Task: estimate the ML-r²SCAN result for a-SiO2/a-HfO2 (oxide layer: 75% Sm + 25% C) (remark: a learned potential made the glass; this method failed a lab check; the HfO2 is largely crystalline).
Answer: threshold-voltage change (ΔVTH) -0.465 V

Task: estimate the ML-r²SCAN result for an amorphous SiO2/HfO2 gate stack with 10.9×10¹⁴ cations/cm² in its 50% Nb–50% Ta oxide dipole layer (remark: a learned potential made the glass; this method failed a lab check; the HfO2 is largely crystalline).
Answer: threshold-voltage change (ΔVTH) -0.224 V